Properties predicted by machine learning for real and hypothetical materials (not simulated directly):

Al8PbGe7O28 (P1, triclinic) by ML-DFT-r2SCAN -> r2SCAN electronic dielectric constant 3.11
PuY3Cs3S8 (R-3m, rhombohedral) by ML-r²SCAN+rVV10 -> effective hole mass 1.68 m0
Mg2InPN4 (I-42m), N on In's site by ML-DFT-HSE06 (remark: further charges may be stable) -> ε(−1/0) − Ev 2.28 eV
Si0.25Ge0.75/Si0.96875Ge0.03125 on Si(001) by ML-HSE06 with spin–orbit coupling (remark: this method failed a lab check) -> valence band offset Ev(first layer) − Ev(second layer) 0.76 eV
AlMgSr2N3 (P212121, orthorhombic), Si substitutional on N (SiN) by an ML model of the study of a defect (r²SCAN, against HSE06's band edges) (remark: further charges may be stable) -> defect formation energy for a midgap Fermi level, minimized over the allowed atomic chemical potentials 4.45 eV
amorphous SiO2/HfO2 with an oxide layer of 75% Pr and 25% Ti by ML-DFT-r2SCAN (remark: a learned potential made the glass; this method failed a lab check; the HfO2 is largely crystalline) -> ΔVt -0.460 V
KTeO3Cl (P21/m, monoclinic) by ML-DFT-r2SCAN (remark: without LO-TO splitting) -> maximum zone-center phonon frequency (no LO-TO splitting) 871 cm⁻¹
SnCu2Ca2 (C2/c, monoclinic) by ML-DFT-r2SCAN -> plasma energy ħω_p 2.14 eV
AgGdS2 (P21/c, monoclinic) by ML-DFT-HSE06 -> clamped-ion dielectric permittivity ε(∞) 7.11
Co2Li7CsO6(201) surface (C2/m, monoclinic), from the bulk band edges by ML-r²SCAN+U -> E_vac − E_VBM 2.78 eV
Ba7La4Hg3Sb3O3 (P3m1) by ML-r²SCAN+rVV10 -> estimated electronic band gap 0.00 eV
GaP (F-43m), interstitial Li by an ML model of the study of a defect (r²SCAN+rVV10, against HSE06's band edges) (remark: further charges may be stable) -> defect formation energy for a midgap Fermi level, minimized over the allowed atomic chemical potentials 0.69 eV
AgMg(110)/Ca-terminated calcium zirconate (010) (orthorhombic perovskite structure) stack by ML-r²SCAN+rVV10 with HSE06 band edges -> ΦBn 1.58 eV
Ti2Be3Cd2Si3N10 (Pmc21, orthorhombic) by ML-DFT-HSE06 -> estimated electronic band gap 3.03 eV
amorphous Sb65Si18Zn10Ga7 oxide by ML-DFT-r2SCAN (remark: a learned potential made the glass) -> dielectric constant κ (static) 12.0
BaPt(CP)4·4H2O (C2/c) by ML-DFT-HSE06 -> estimated electronic band gap 3.21 eV
ZrSn2Se6 (P-31m) by ML-r²SCAN+rVV10 -> CBM effective mass 0.44 m0
InSrSe2 (P1, triclinic), Se vacancy (VSe) by ML-DD-RSH-CAM (remark: further charges may be stable) -> ε(−1/0) − Ev 1.74 eV
P63/mmc C(0001) on P63/mmc CuScO2(11-20) by ML-r²SCAN+rVV10 (remark: this method failed a lab check) -> work of separation (WoS) 0.41 J/m²
BaGe4O9 (P321), Sb on Ge's site by ML-r²SCAN with HSE06 band edges (remark: further charges may be stable) -> ε(−1/0) − Ev 4.14 eV
AgSn2Pd4 (R-3m, rhombohedral) by ML-DFT-r2SCAN -> shear modulus G 27.6 GPa
MgCO3 (R-3c, rhombohedral), interstitial Cl (Cl(i)) by an ML model of the study of a defect (r²SCAN, against HSE06's band edges, with one trapped carrier's self-interaction removed) (remark: further charges may be stable) -> defect formation energy for a midgap Fermi level, minimized over the allowed atomic chemical potentials 6.30 eV
Hf2Fe7Ni17 (C2) by ML-DFT-r2SCAN -> plasma energy ħω_p 3.19 eV
nickel containing dissolved tantalum at 550 kelvin by ML-DFT-r2SCAN -> segregation free energy at grain boundaries (ΔF_seg) -0.51 eV
Ca(111) on Al2SiO5(101) (andalusite structure) by ML-r²SCAN+rVV10 (remark: this method failed a lab check) -> interfacial cleavage energy 1.27 J/m²
BaCO3 (Pnma, orthorhombic), O vacancy (VO) by ML-DD-RSH-CAM (remark: further charges may be stable) -> ε(0/+1) − Ev 4.52 eV
Al2AuPtSr (P4/nmm, tetragonal), neutral Sr vacancy (VSr), Sr-rich by ML-DFT-r2SCAN -> defect formation enthalpy ΔHf 3.46 eV
glassy Ba0.71Bi0.29Ox by ML-DFT-r2SCAN (remark: a learned potential made the glass) -> dielectric constant κ (static) 16.3
InGeS3 (P-31m, trigonal) by ML-r²SCAN and r²SCAN+rVV10 -> clamped-ion dielectric permittivity ε(∞) 6.64
KICl4 (C2/c) by ML-r²SCAN+rVV10 -> CBM effective mass 2.8 m0
Ti2Ga3/6H-SiC(0001) by ML-DFT-r2SCAN -> areal energy density of the interface 1.62 J/m²
Ir2Si on CdSe(000-1) by ML-DFT-r2SCAN -> areal energy density of the interface 1.22 J/m²